Machine-learning estimates for known or invented materials (not simulated directly)

Task: estimate the ML-HSE06 + SOC result for a Ge/In0.125Al0.5625Ga0.3125As0.75P0.25 heterostructure, strained to GaAs (110) (remark: this method failed a lab check).
Answer: CBM of In0.125Al0.5625Ga0.3125As0.75P0.25 relative to Ge 0.2 eV

Q: What does ML-HSE06 + SOC give for an InxGa1−xAs (x = 0.3125)/In0.125Al0.5Ga0.375As heterostructure, strained to In0.75Al0.25As (001) (remark: this method failed a lab check)?
A: The CBM of In0.125Al0.5Ga0.375As relative to In0.3125Ga0.6875As is 0.6 eV.

Q: What does ML-HSE06 + SOC give for an InxAl1−xAs (x = 0.125)/In0.1875Al0.8125As0.625P0.375 heterostructure, strained to AlP0.75Sb0.25 (001) (remark: this method failed a lab check)?
A: The CBM of In0.1875Al0.8125As0.625P0.375 relative to In0.125Al0.875As is 0.0 eV.

Task: estimate the ML-HSE06 + SOC result for a Cd0.4375Mg0.5625S0.875Te0.125/In0.4375Al0.5625As0.375P0.625 heterostructure, strained to InP (001) (remark: this method failed a lab check).
Answer: CBM of In0.4375Al0.5625As0.375P0.625 relative to Cd0.4375Mg0.5625S0.875Te0.125 0.2 eV

Task: estimate the ML-HSE06 + SOC result for Si0.375Ge0.625/Si0.875Ge0.125 on Si0.25Ge0.75(001) (remark: this method failed a lab check).
Answer: CBM of Si0.875Ge0.125 relative to Si0.375Ge0.625 -0.5 eV

Task: estimate the ML-HSE06 + SOC result for In0.1875Al0.25Ga0.5625P/In0.5Ga0.5P on GaAs(001) (remark: this method failed a lab check).
Answer: CBM of In0.5Ga0.5P relative to In0.1875Al0.25Ga0.5625P 0.0 eV

Task: estimate the ML-HSE06 + SOC result for an InAs1−xPx (x = 0.9375)/In0.3125Al0.25Ga0.4375P heterostructure, strained to InAs (001) (remark: this method failed a lab check).
Answer: CBM of In0.3125Al0.25Ga0.4375P relative to InAs0.0625P0.9375 0.2 eV

Task: estimate the ML-HSE06 + SOC result for a GaAs1−xSbx (x = 0.5)/Cd0.6875Mg0.3125S0.625Se0.375 heterostructure, strained to Al0.4375Ga0.5625As0.25Sb0.75 (001) (remark: this method failed a lab check).
Answer: CBM of Cd0.6875Mg0.3125S0.625Se0.375 relative to GaAs0.5Sb0.5 0.0 eV

Q: What does ML-HSE06 + SOC give for a Si1−xGex (x = 0.8125)/Si1−xSnx (x = 0.0625) heterostructure, strained to Si (110) (remark: this method failed a lab check)?
A: The CBM of Si0.9375Sn0.0625 relative to Si0.1875Ge0.8125 is -0.2 eV.

Q: What does ML-HSE06 + SOC give for In0.25Al0.75As/GaSb on GaSb(001) (remark: this method failed a lab check)?
A: The CBM of GaSb relative to In0.25Al0.75As is 0.1 eV.

Q: What does ML-HSE06 + SOC give for a MgSe/Hg0.6875Zn0.3125S0.75Se0.25 heterostructure, strained to InP (110) (remark: this method failed a lab check)?
A: The CBM of Hg0.6875Zn0.3125S0.75Se0.25 relative to MgSe is -1.6 eV.

Q: What does ML-HSE06 + SOC give for an InxGa1−xSb (x = 0.1875)/MgS heterostructure, strained to GaAs (001) (remark: this method failed a lab check)?
A: The CBM of MgS relative to In0.1875Ga0.8125Sb is 0.5 eV.